At the ML-r²SCAN+rVV10 level, hexagonal C (0001)/tetragonal CuInSe₂ (101) (remark: this method failed a lab check) shows an interfacial work of separation of 0.21 J m-2.
At the ML-r²SCAN+rVV10 level, hexagonal K₃P (101̄0)/rhombohedral InBO₃ (101̄1), coincidence cell 2 (remark: this method failed a lab check) shows an interfacial work of separation of 1.22 J m-2.